Machine-learning estimates, not calculations

Formula; Method; Remark; W_sep [J/m^2]
cubic ScPd3(111) deposited on hexagonal MoN(11-20); ML-r²SCAN+rVV10; -; 3.5
hexagonal Hf5Ge3(0001) deposited on rhombohedral RbLuSe2(0001); ML-r²SCAN+rVV10; this method failed a lab check: work of separation; 0.78
cubic YH2(111) deposited on chalcopyrite MgGeP2(110); ML-r²SCAN+rVV10; this method failed a lab check: work of separation; 1.67
hexagonal WC(10-10) deposited on tetragonal Nb5Se4(100); ML-r²SCAN+rVV10; -; 1.27
tetragonal YB4(001) deposited on tetragonal Mo5Si3(100); ML-r²SCAN+rVV10; -; 4.34
Pm-3m RuAl(110) on Pnma MgB4(100); ML-r²SCAN+rVV10; this method failed a lab check: work of separation; 2.76
monoclinic NbSb2(10-1) deposited on cubic MgS(100); ML-r²SCAN+rVV10; this method failed a lab check: work of separation; 0.3
marcasite-type NiSb2(010) deposited on B2 TiTc(110); ML-r²SCAN+rVV10; -; 2.49